compound, space group, system, theory, IP [eV]
NaPtPaS3, I4/mmm, (101) surface, ML-r²SCAN, 4.46
NaCdAsSe3, Pmn21, (110) surface, ML-r2SCAN+rVV10, 5.28